At the ML-r2SCAN meta-GGA level, cubic Co1 Cu5 Ti3 [No. 229] shows a dip reflectance of 47.2 %.
At the ML-r2SCAN meta-GGA level, tetragonal Cu5 Ga2 Mn1 [No. 123] shows a dip reflectance of 47.9 %.
At the ML-r2SCAN meta-GGA level, tetragonal Ag3 Al1 Ga4 Gd2 V1 [No. 123] shows a dip reflectance of 50.6 %.
At the ML-r2SCAN meta-GGA level, hexagonal Al5 Ni1 Sr2 [No. 194] shows a dip reflectance of 50.8 %.
According to ML-r2SCAN meta-GGA, orthorhombic C1 S2 Ta1 V1 [No. 62] has a dip reflectance of 34.1 %.
At the ML-r2SCAN meta-GGA level, orthorhombic Al4 Ga2 Rh1 Ti1 [No. 44] shows a dip reflectance of 49.2 %.
At the ML-r2SCAN meta-GGA level, tetragonal Ag1 As1 Rh2 [No. 123] shows a dip reflectance of 51.0 %.
At the ML-r2SCAN meta-GGA level, trigonal Li2 Mg6 Rh1 [No. 164] shows a dip reflectance of 68.0 %.
At the ML-r2SCAN meta-GGA level, Mg2TiNi3 [Cmmm] shows a dip reflectance of 46.8 %.
According to ML-r2SCAN meta-GGA, tetragonal Cu1 Mn3 [No. 123] has a dip reflectance of 40.4 %.
At the ML-r2SCAN meta-GGA level, tetragonal Pd12 Sn1 Ti3 [No. 123] shows a dip reflectance of 60.1 %.
According to ML-r2SCAN meta-GGA, Ca3Zn13Fe2Pt3 [Pnma] has a dip reflectance of 53.6 %.